# Output of a DFT surrogate for known or invented materials

Task: estimate the ML-r2SCAN result for Zn3Cu2Ga4 [C2/m, monoclinic].
Answer: plasma energy ħω_p 7.6 eV

Q: What does ML-r2SCAN give for Sr8Zn3AgPt4 [P-62m]?
A: The plasma energy ħω_p is 2.8 eV.

Task: estimate the ML-r2SCAN+rVV10 result for La10Y2NiAsP10 [I4/m, tetragonal].
Answer: plasma energy ħω_p 1.6 eV

Q: What does ML-r2SCAN+rVV10 give for Ba5Pd4S2 [Immm, orthorhombic]?
A: The plasma energy ħω_p is 1.5 eV.